Machine-learning estimates, not calculations

When the Pt<sub>3</sub>Sn(111)/MoSi-terminated trimolybdenum silicide (001) interface is calculated with ML-estimated r2SCAN+rVV10 (remark: this method has passed no lab check, and failed one on pairs that react), the work of separation is 3.73 J/m².
When P-3m1 Ag2F(10-10) on P213 FeSi(110) is calculated with ML-estimated r2SCAN+rVV10 (remark: this method failed a lab check: work of separation), the work of separation is 2.09 J/m².
When ruthenium dioxide (110) [P4<sub>2</sub>/mnm] on a molybdenum digermanide (100) [Pnma] substrate is calculated with ML-estimated r2SCAN+rVV10, the work of separation is 2.01 J/m².
When chromium(111) [Im-3m] on a cobalt(10-10) [P6<sub>3</sub>/mmc] substrate is calculated with ML-estimated r2SCAN+rVV10, the work of separation is 4.36 J/m².
When trititanium aluminide (0001) [P6<sub>3</sub>/mmc] on a SrAg<sub>5</sub>(0001) [P6/mmm] substrate is calculated with ML-estimated r2SCAN+rVV10, the work of separation is 2.84 J/m².
When the zinc(0001)/yttrium orthosilicate (001) interface is calculated with ML-estimated r2SCAN+rVV10 (remark: this method failed a lab check: a work of adhesion's change between two substrates), the work of separation is 0.83 J/m².
We ran ML-estimated r2SCAN+rVV10 on P4/mmm PdHg(110) on Pmmn Cu3Al(001) and found that its work of separation is 2.34 J/m².
When YNiSb(110) [F-43m] on a strontium pyroborate (001) [P2<sub>1</sub>/c] substrate is calculated with ML-estimated r2SCAN+rVV10, the work of separation is 1.01 J/m².